ML estimates.

## YZnSi (P-3m1)
ML-r²SCAN results
remark: probably metallic, and in good metals electrons carry most of the heat
minimum lattice thermal conductivity: 0.97 W/(m K)

## monoclinic Sr3YBe3P5 (C2/m, #12)
ML-r²SCAN+rVV10 results
minimum lattice thermal conductivity: 0.98 W/(m K)

## monoclinic C4H2CoN2O5S (P21, #4)
ML-r²SCAN+rVV10 results
minimum lattice thermal conductivity: 1.09 W/(m K)

## monoclinic La2Ti2Zn3 (C2/m, #12)
ML-r²SCAN results
remark: probably metallic, and in good metals electrons carry most of the heat
minimum lattice thermal conductivity: 0.581 W/(m K)

## Ba2Al28Co3 (I23)
ML-r²SCAN results
remark: probably metallic, and in good metals electrons carry most of the heat
minimum lattice thermal conductivity: 1.22 W/(m K)

## tetragonal Nb4ZnGa5 (P4/m, #83)
ML-r²SCAN results
remark: probably metallic, and in good metals electrons carry most of the heat
minimum lattice thermal conductivity: 1.04 W/(m K)

## tetragonal Pd2NbZn (P4/mmm, #123)
ML-r²SCAN results
remark: probably metallic, and in good metals electrons carry most of the heat
minimum lattice thermal conductivity: 0.99 W/(m K)

## hexagonal TaNi6Al (P63/mmc, #194)
ML-r²SCAN results
remark: probably metallic, and in good metals electrons carry most of the heat
minimum lattice thermal conductivity: 1.38 W/(m K)

## hexagonal Ba6NiSb2 (P-62m, #189)
ML-r²SCAN+rVV10 results
remark: probably metallic, and in good metals electrons carry most of the heat
minimum lattice thermal conductivity: 0.272 W/(m K)

## trigonal CaInPt2 (P3m1, #156)
ML-r²SCAN results
remark: probably metallic, and in good metals electrons carry most of the heat
minimum lattice thermal conductivity: 0.530 W/(m K)

## tetragonal La3Co2B2N3 (I4/mmm, #139)
ML-r²SCAN results
remark: probably metallic, and in good metals electrons carry most of the heat
minimum lattice thermal conductivity: 1.21 W/(m K)

## In5S5Cl (P21/m)
ML-r²SCAN results
minimum lattice thermal conductivity: 0.496 W/(m K)

## orthorhombic Zr5Ta (Cmmm, #65)
ML-r²SCAN results
remark: probably metallic, and in good metals electrons carry most of the heat
minimum lattice thermal conductivity: 0.560 W/(m K)

## trigonal TiNbMo2 (P31m, #157)
ML-r²SCAN results
remark: probably metallic, and in good metals electrons carry most of the heat
minimum lattice thermal conductivity: 0.93 W/(m K)

## tetragonal AgNbCl6 (P42/mcm, #132)
ML-r²SCAN results
minimum lattice thermal conductivity: 0.359 W/(m K)

## hexagonal LaTiGe3 (P63/mmc, #194)
ML-r²SCAN results
remark: probably metallic, and in good metals electrons carry most of the heat
minimum lattice thermal conductivity: 0.86 W/(m K)